Estimated by a model fitted to DFT

{"compound": "HgPo(110)/CrSi2(10-10) junction", "method": "ML-estimated r2SCAN+rVV10", "remark": "this method failed a lab check: work of separation", "ideal work of separation (W_sep) [J/m²]": 2}